{"formula": "LuAsO₄", "sg": "P2₁/c, no. 14", "case": "Oᵢ", "xc": "ML-DD-RSH-CAM", "remark": "further charges may be stable", "transition level above valence band (+1/0) [eV]": 2.76}